# Neural-network predictions for known or invented materials

When rhombohedral Na2KVF6 (space group #166) is calculated with ML-r²SCAN+U shifted to the HSE06 gap, the onset of direct absorption at 1 per μm is 6.66 eV.